Estimates, from a fitted model

Columns: ML-estimated incompressibility [GPa]; ML-estimated Debye θ [K]; ML-estimated highest phonon frequency [meV]; ML-estimated coefficient of linear thermal expansion [10⁻⁶/K]
FeBrO is 32.6 234 75.7 16.2
V2O is 220 583 65.8 9.2
YCO is 115 384 212 8.1
Cu2Rh3O2 is 183 298 64.2 8.3
Li2CdSi2Te6 is 25.5 169 55.2 13.4
As2Pb2Se5 is 41.8 176 27.6 17.7
VGe2 is 135 492 35.7 13.1
Pt0.99Fe0.01 is 291 239 24.0 9.1